Surrogate-model predictions

## silicon, extra, interstitial Cl atom beside an Au_Si substitution
ML-estimated HSE06 results
remark: shallow levels aren't counted
position of the +2/+1 level above the VBM: 0.01 eV